Predictions of a model fitted to DFT for materials that may not exist

Calculations on tetragonal V5W4Ir [P4/mmm] with ML-r²SCAN yield a wavelength of the reflectance dip of 418 nm.
With ML-r²SCAN, we obtain for trigonal Sc3Ti6Co3Re [P-31c] a wavelength of the reflectance dip of 560 nm.
Calculations on monoclinic Cu2Al7Nb2 [C2/m] with ML-r²SCAN yield a wavelength of the reflectance dip of 528 nm.
With ML-r²SCAN, we obtain for rhombohedral Ca3YGa6CoAg [R3m] a wavelength of the reflectance dip of 494 nm.